Formula	Symmetry	Theory	Largest longitudinal e [C/m²]
Na3BiO3	I-43m	ML-r²SCAN	0.01
SrAlF5	P21	ML-r²SCAN	0.75
Co4 Ga4 Mo1 O24 W3	P4$_{2}$nm, #102	ML-r²SCAN+U	0.45
Mo1 N1 Na3 O3	Pmn2$_{1}$, #31	ML-r²SCAN	0.74
F12 Ge2 O4 S2 Sn1	Fdd2, #43	ML-r²SCAN+U and HSE06	0.22
F12 Mn1 O4 S2 Sb2	Fdd2, #43	ML-r²SCAN+U and HSE06	0.18
Ba2RuO5	I4mm	ML-r²SCAN	0.97
Cr1 Mg1 Mo3 O21 W3	R3c, #161	ML-r²SCAN+rVV10 and r²SCAN	0.44
Al2 As1 P1	R3m, #160	ML-r²SCAN+rVV10 and r²SCAN	0.06
Br6 K1 Na2 Y1	R3, #146	ML-r²SCAN+rVV10 and r²SCAN	0.12
Ga2 S2 Se1	I4$_{1}$md, #109	ML-r²SCAN+rVV10 and r²SCAN	0.11
Lu4 Mg1 O8 Sr1	Pmc2$_{1}$, #26	ML-r²SCAN	0.38
O10 Pt3 Sr4	Fmm2, #42	ML-r²SCAN	0.29
Ba3V2S7	P63	ML-r²SCAN+rVV10 and PBEsol+U	0.26
Cd1 Mg2 S4 Zn1	I$\bar{4}$2m, #121	ML-r²SCAN+rVV10 and r²SCAN	0.33
Ag2 Be1 Se4 Sn1	I$\bar{4}$2m, #121	ML-r²SCAN+rVV10 and r²SCAN	0.15